These calculated values have been blurred a little, so none is exact.

Approximate hybrid DFT (HSE06) ΔE_seg (GaN bulk → interface) for F as an interstitial at the interface of AlN on GaN(0001) (2.85×10¹⁴ per cm²): -0.6 eV.
As for Se substituting for Ge or Si at the Si/Si0.75Ge0.25(001) interface (1.66 x 10^14 cm^-2) (remark: the alloy is an ordered stand-in), the ΔE_seg (Si0.75Ge0.25 bulk → interface) with approximate hybrid DFT (HSE06) comes out at about 0.03 eV.
For F_i at the Si0.5Ge0.5/Si(111) heterointerface (1.95 x 10^14 cm^-2) (remark: the alloy is an ordered stand-in), the energy of segregation from the silicon interior to the interface at the approximate DFT (r2SCAN) level of theory is -0.02 eV.
Our approximate DFT (r2SCAN) estimate of the ΔE_seg (In0.5Ga0.5P bulk → interface) for the Cd-on-Ga or Cd-on-In substitutional defect at the interface of In0.5Ga0.5P on (001) GaAs (0.78 x 10^14 cm^-2) is about -0.11 eV.
The approximate hybrid DFT (HSE06) result for the ΔE_seg (In0.5Ga0.5P bulk → interface) of the In0.5Al0.5P/In0.5Ga0.5P(001) heterojunction with an interfacial Cu interstitial (1.55 x 10^14 cm^-2) is -0.1 eV.
The approximate DFT (r2SCAN) energy of segregation from the germanium interior to the interface for substitutional B on Ge or Si sites at the Si0.5Ge0.5/Ge(001) interface (0.78 x 10^14 cm^-2) (remark: the alloy is an ordered stand-in) is -0.02 eV.
The approximate DFT (r2SCAN) number for the ΔE_seg (In0.5Ga0.5As bulk → interface) of the Sc-on-Ga or Sc-on-In substitutional defect at the interface of In0.5Ga0.5As on (001) InP (0.72 x 10^14 cm^-2) is about -0.15 eV.
The approximate hybrid DFT (HSE06) result for the ΔE_seg (GaAs bulk → interface) of the In0.25Ga0.75As/GaAs(001) heterojunction with an interfacial F interstitial (1.56 x 10^14 cm^-2) is -0.17 eV.
Within approximate hybrid DFT (HSE06), the energy of segregation from the silicon interior to the interface for Ge on (001) Si with Pb substitution for either Ge or Si at the interface (1.69 x 10^14 cm^-2) comes to about -0.10 eV.
For the ΔE_seg (AlN bulk → interface) for O in place of N at the interface of AlN on GaN(0001) (2.85×10¹⁴ per cm²), the approximate hybrid DFT (HSE06) value is -0.39 eV.
